Estimates, from a fitted model

NiH₅C₄N₉ is associated with an ML-estimated volume per atom of 9.8 Å³.